Estimated by a model fitted to DFT

1. monoclinic HfO2, complex of As at a Hf site and S substituting for O: estimated HSE06 binding energy (Fermi level at the host's own trapped hole's level) -0.88 eV